Machine-learning estimates, not calculations

formula & symmetry & case & method & result \\
\hline
bixbyite Y2O3 & - & Hf atom at an interstitial site in charge state +4 & estimated r2SCAN & energy barrier for diffusion (excluding formation) 2.11 eV \\
Rh & Fm-3m & substitutional O on the Rh sublattice diffusing with a Rh vacancy, fcc & estimated r2SCAN & kinetic barrier to long-range diffusion 1.08 eV \\
Ga2O3 & - & interstitial Fe atom carrying total charge +1, β-phase & estimated HSE06 & activation energy for migration 0.13 eV \\
Si3N4 & P63/m & migration of interstitial Ti, β-phase, charge +1 & ML-estimated r2SCAN & energy barrier for diffusion (excluding formation) 0.94 eV \\
SiC & P63mc & Ru migration by the interstitial mechanism, 4H, charge +3 & estimated r2SCAN & long-range migration barrier 2.77 eV \\
bulk 2H-WSe2 & - & interstitially diffusing As in charge state -1 & estimated r2SCAN & migration energy 1.13 eV \\
rock-salt TiC & - & He(i) & surrogate r2SCAN & diffusion barrier 0.9 eV \\
In0.5Ga0.5As, with In and Ga in alternate (001) planes (the real alloy is mostly random) & - & -1 state of H interstitial & ML-HSE06 & activation energy for migration 0.74 eV \\
In2O3 & - & interstitial C with charge +4, bixbyite & surrogate r2SCAN & activation energy for migration 1.7 eV \\
garnet Y3Al5O12 & - & Ga(i) carrying total charge +1 & surrogate HSE06 & rate-limiting migration barrier 0.77 eV \\
CaF2 & Fm-3m & Co migration by the interstitial mechanism, fluorite-type, charge +3 & estimated r2SCAN & hopping barrier for long-range diffusion 2.62 eV \\
ZnS & - & Si on interstitial sites with charge +2, zinc-blende & ML-estimated r2SCAN & activation energy for migration 0.89 eV \\
orthorhombic NiSi & - & vacancy-assisted Ag on Ni sites (with V_Ni) & ML-predicted r2SCAN & migration barrier 2.41 eV \\
SiO2 & P3221 & interstitial iodine diffusion, α-quartz, charge +1 & ML-predicted HSE06 & migration barrier 0.57 eV \\
MgO & Fm-3m & B_Mg bound to a nearest-neighbour Mg vacancy [-1], rock-salt & ML-HSE06 & diffusion barrier 2.15 eV \\
BAs & F-43m & hafnium migration by the interstitial mechanism, zinc-blende, charge +4 & ML-predicted r2SCAN & kinetic barrier to long-range diffusion 2.77 eV \\
ZrO2 & P42/nmc & Ag migration by the interstitial mechanism, tetragonal, charge +1 & estimated r2SCAN & rate-limiting migration barrier 1.51 eV \\
diamond-cubic C & Fd-3m & migration of the vanadium interstitial, charge state -1 & estimated r2SCAN meta-GGA & migration barrier 3.01 eV \\
crystalline InGaZnO4, with Ga and Zn ordered in rows & - & P_i with charge +3 & estimated r2SCAN & migration enthalpy 1.76 eV \\
YF3 & - & interstitial As in the -1 charge state, orthorhombic & surrogate HSE06 & migration enthalpy 0.59 eV \\
TaC & - & Zr_Ta–V_Ta pair, rock-salt & surrogate r2SCAN & migration enthalpy 4.93 eV \\
CoSi2 & Fm-3m & Ba migration by the vacancy mechanism, fluorite-type, on Co's site, paired with a vacancy of Co & ML-predicted r2SCAN & migration barrier 2.84 eV \\
CdTe & - & Ta on interstitial sites in the +5 charge state, zinc-blende & ML-r2SCAN & activation energy for migration 1.65 eV \\
zinc-blende InP & - & C_P bound to a nearest-neighbour P vacancy, q = -2 & ML-HSE06 & migration enthalpy 2.13 eV \\